Estimates, from a fitted model

Each compound, then its ML-estimated c lattice parameter [Å]
P6₃cm F₉Ga₂Rb₃: 9.13
I4/mmm Ge₂SrY₂: 10.11
P4/mbm F₇KRb₂Si: 6.60
P4/nmm RbMgAs: 7.83
I4/mcm CoSb₂Ti₄: 5.12
R3̄ S₃SbTl: 11.63
I4/mmm Pd₅Si₂Sm: 8.41
I4/mmm Cu₂MgO₂S₂Sr₂: 16.75
P6₃/mmc Br₉Rb₃W₂: 13.03
P4̄2₁m B₃H₂NO₂Rb: 9.68
I4̄2d AlF₁₂V₂: 9.70
P3̄m1 Ba₃Nb₂Zn₀.₆₈Ca₀.₃₂O₉: 8.05
I4₁/a NaO₄Rb₃Si: 9.12
P6₃/mmc Re₀.₉₇W₀.₀₃B₂: 8.17
I4₁/amd MoSi: 8.99
P6₃/mmc BaLi₂: 10.71
P4/nbm Rb2CsTmCl6: 12.10
I4/mcm K3HgBr5: 12.05
P4/nmm Li₀.₁₈Fe₁.₈₂OHSe: 11.17
I4₁/amd Y₀.₂₄Er₀.₇₆PO₄: 6.61
P6̄2m AgGaGd: 4.181
I4/mmm BeBi₂Sr: 14.16
P4/nmm LaTaGe: 9.46
P6₃/mmc Te₀.₃₉₂Pd₀.₉₉Se₀.₀₀₈Bi₀.₆₁: 8.81